# Values estimated by a neural network for materials that may not exist (not calculations)

* MgP2O6 [P-1]: ML-r²SCAN+U and HSE06 ion-clamped dielectric constant 2.43
* Ti$_3$NbO$_7$N [#8]: ML-DFT (r2SCAN) ion-clamped dielectric constant 6.16